These calculated values have been blurred a little, so none is exact

The C_O-Y_Hf associate in ferroelectric orthorhombic HfO₂ was studied in approximate hybrid DFT (HSE06), where its E(-2/-1) - E_VBM equals 2.93 eV.
The Bi_Si-Clᵢ associate in Si-I was studied in approximate hybrid DFT (HSE06) (remark: Bi_Si–Cl_i(+2) is lower with its parts further apart), where its E(0/+2) - E_VBM equals 0.5 eV.
The Li_Ga-Mn_Ga associate in wurtzite GaN in P6₃mc was studied in approximate hybrid DFT (HSE06), where its acceptor ionization energy (-1/0) equals 1.05 eV.
Within approximate hybrid DFT (HSE06), the C_O-N_O associate in Hf1 O4 Zr1 in Pc (an ordered alloy) (remark: a level of C_O–N_O may be missing) is found to have an E(0/+1) - E_VBM of 4.21 eV.
The Y_Al defect in wurtzite AlN was studied in approximate hybrid DFT (HSE06), where its E(0/+1) - E_VBM equals 0.09 eV.
The N_O-N_O associate in alpha-quartz SiO₂ was studied in approximate hybrid DFT (HSE06) (remark: the host may rearrange around N_O–N_O(+2)), where its E(+1/+2) - E_VBM equals 0.7 eV.
The Cl_O-V_O associate in baddeleyite (ZrO₂) was studied in approximate hybrid DFT (HSE06), where its acceptor ionization energy (-1/0) equals 5.06 eV.
Within approximate hybrid DFT (HSE06), the Ge_C-O_C associate in diamond (C) is found to have an E(0/+1) - E_VBM of 2.37 eV.
Within approximate hybrid DFT (HSE06), F on C's site next to Si on C's site in 4H-SiC in P63mc is found to have an E(+1/+3) - E_VBM of 0.32 eV.
The Mg_Ga-V_As associate in cubic GaAs was studied in approximate hybrid DFT (HSE06), where its acceptor ionization energy (-1/0) equals 0.41 eV.
Within approximate hybrid DFT (HSE06), the N_O-V_O associate in N2 O1 Si2 in Cmc2₁ is found to have an E(-2/-1) - E_VBM of 6.34 eV.
Within approximate hybrid DFT (HSE06), the Si_Al-V_Al associate in alpha-Al₂O₃ in R3̄c (remark: Si_Al–v_Al(+3) can rearrange into a lower defect; the host may rearrange around Si_Al–v_Al(+3); Si_Al–v_Al(+2) can rearrange into a lower defect; the host may rearrange around Si_Al–v_Al(+2); Si_Al–v_Al can rearrange into a lower defect) is found to have an E(+2/+3) - E_VBM of 0.21 eV.
N on O's site next to N on O's site in MgO in Fm-3m was studied in approximate hybrid DFT (HSE06), where its E(+2/+3) - E_VBM equals 1.27 eV.
Within approximate hybrid DFT (HSE06), the Ga_Sn-Nb_Sn associate in rutile SnO₂ in P4₂/mnm is found to have an E(0/+1) - E_VBM of 0.69 eV.
Al on B's site next to Si on B's site in h-BN in P63/mmc was studied in approximate hybrid DFT (HSE06), where its acceptor ionization energy (-1/0) equals 3.31 eV.
Within approximate hybrid DFT (HSE06), Mg on Ti's site next to Sc on Ti's site in tetragonal SrTiO3 in I4/mcm (remark: sensitive to the host's soft mode; the perfect host can distort, which the reference lacks; Mg_Ti–Sc_Ti(-1) has rearranged away from the named sites; the host may rearrange around Mg_Ti–Sc_Ti(-1)) is found to have an E(-3/-1) - E_VBM of 0.93 eV.
Within approximate hybrid DFT (HSE06), N on O's site next to Sr on La's site in hexagonal La2O3 in P-3m1 (remark: N_O–Sr_La(+6) may not be converged; the host may rearrange around N_O–Sr_La(+4); N_O–Sr_La(+4) may not be converged) is found to have an E(+4/+6) - E_VBM of 0.27 eV.
The F_O-Y_Hf associate in hafnon (HfSiO₄) was studied in approximate hybrid DFT (HSE06), where its E(0/+1) - E_VBM equals -0.01 eV.
Within approximate hybrid DFT (HSE06), a vacancy of N next to interstitial H in beta-Si3N4 in P63/m is found to have an E(-3/-2) - E_VBM of 5.42 eV.
The In_Zn-V_Se associate in sphalerite ZnSe was studied in approximate hybrid DFT (HSE06), where its E(+1/+3) - E_VBM equals 0.52 eV.
The Zr_Sc-V_Sc associate in C-type Sc₂O₃ was studied in approximate hybrid DFT (HSE06) (remark: at or just beyond a band edge in HSE06), where its E(-4/-2) - E_VBM equals 6.11 eV.